# Approximate values from a learned model for real and hypothetical materials

AgPdDyO4 in I-4m2
functional: ML-r2SCAN
effective mass of holes: 2.3 mₑ

MnPSr3F·2H2O in P-1, triclinic
functional: ML-r2SCAN+U+rVV10
effective mass of holes: 5 mₑ

CuCd(MoO4)2 in C2/c, monoclinic
functional: ML-r2SCAN
effective mass of holes: 7 mₑ

Cu2TiO3(SeO3) in P2/m, monoclinic
functional: ML-r2SCAN+rVV10
effective mass of holes: 9 mₑ

P7H12INO in P-1, triclinic
functional: ML-r2SCAN+rVV10
effective mass of holes: 4 mₑ

Tl4ZnBr6 in P4/mnc, tetragonal
functional: ML-r2SCAN+rVV10
effective mass of holes: 1.0 mₑ

Rb2Ni3S4 in Fmmm, orthorhombic
functional: ML-r2SCAN
effective mass of holes: 2.9 mₑ

CaZnZr2N4 in Cmcm
functional: ML-r2SCAN
effective mass of holes: 0.9 mₑ

Rb2Ni2TeO6 in C2/m, monoclinic
functional: ML-r2SCAN+U
effective mass of holes: 12 mₑ

Rb4Sc3Sb3Se8 in P-3m1
functional: ML-HSE06 with spin-orbit coupling where it matters, averaged at 300 K, over all directions
avg. mh* at the HSE06 level: 0.4 mₑ

RbAcMo2O8 in I4/mmm, tetragonal
functional: ML-r2SCAN
effective mass of holes: 4 mₑ

LaOS in Cmce, orthorhombic
functional: ML-r2SCAN
effective mass of holes: 0.7 mₑ

Cs4Rb5H5Cl4 in P-1, triclinic
functional: ML-r2SCAN+rVV10
effective mass of holes: 8 mₑ

CdSiN2 in Pna21
functional: ML-r2SCAN, averaged at 300 K, over all directions
avg. mh*: 1.4 mₑ

CaP2O6N2H6 in Cm, monoclinic
functional: ML-r2SCAN+rVV10
effective mass of holes: 7 mₑ

Ca6PdPtO8 in P-1, triclinic
functional: ML-r2SCAN+U
effective mass of holes: 3.2 mₑ

BiTeI in P3m1, trigonal
functional: ML-r2SCAN+rVV10
effective mass of holes: 0.8 mₑ

Rb2Y2SnS6 in C2/m, monoclinic
functional: ML-r2SCAN+rVV10
effective mass of holes: 1.2 mₑ

C7H16P2O9 in P21212
functional: ML-r2SCAN+rVV10
effective mass of holes: 12 mₑ

SrNbO2(SO3)F in Pbca, orthorhombic
functional: ML-r2SCAN
effective mass of holes: 6 mₑ

Fr2LiLaCl6 in Fm-3m, cubic
functional: ML-r2SCAN+rVV10
effective mass of holes: 2.3 mₑ

TlInICl in R3m, rhombohedral
functional: ML-r2SCAN+rVV10
effective mass of holes: 0.4 mₑ

RbTeAtO6 in P312, trigonal
functional: ML-r2SCAN
effective mass of holes: 6 mₑ

RbTmZnS3 in Cmcm, orthorhombic
functional: ML-r2SCAN+rVV10
effective mass of holes: 0.9 mₑ